Machine-learning estimates, not calculations

cubic Si (110) on orthorhombic Ca$_{3}$GeO (121) | surrogate r2SCAN+rVV10 | work of separation per unit area: 1.89 J/m²
fcc Pt (111) on cubic RbAu (100) | surrogate r2SCAN+rVV10 (remark: this method failed a lab check: work of separation) | work of separation per unit area: 1.65 J/m²
rhombohedral Sb (0001) on rhombohedral RbSmO$_{2}$ (0001) | surrogate r2SCAN+rVV10 (remark: this method failed a lab check: work of separation) | work of separation per unit area: 0.27 J/m²
cubic FeCo (110) on Heusler Co$_{2}$MnSn (110) | surrogate r2SCAN+rVV10 | work of separation per unit area: 4.77 J/m²
tetragonal SnO (001) on tetragonal MgAs$_{4}$ (101) | surrogate r2SCAN+rVV10 | work of separation per unit area: 0.35 J/m²
Sb(0001) on BN(0001) (layered boron nitride structure) | surrogate r2SCAN+rVV10 (remark: this method failed its lab check) | interface separation energy: 0.24 J/m²
NiAl (110)/wolframite-type ZnWO$_{4}$ (010) | surrogate r2SCAN+rVV10 (remark: this method failed a lab check: a work of adhesion's change between two substrates) | interface separation energy: 1.05 J/m²
Fe (110)/rock salt-type ZrC (001) | surrogate r2SCAN+rVV10 (remark: this method has passed no lab check, and failed one on pairs that react) | interface separation energy: 3.16 J/m²
Im-3m W(110) on P-3m1 La2O3(0001) | surrogate r2SCAN+rVV10 (remark: this method failed a lab check: work of separation) | work of separation per unit area: 1.6 J/m²
I4/mmm La2O2Te(101) on Fm-3m SrF2(111) | surrogate r2SCAN+rVV10 | work of separation per unit area: 0.49 J/m²
Ce (111)/thortveitite-type Y$_{2}$Si$_{2}$O$_{7}$ (111) | surrogate r2SCAN+rVV10 (remark: this method failed a lab check: a work of adhesion's change between two substrates) | interface separation energy: 1.51 J/m²
cubic Cu$_{3}$NbSe$_{4}$ (100) on tetragonal BaTiO$_{3}$ (100) | surrogate r2SCAN+rVV10 | work of separation per unit area: 0.94 J/m²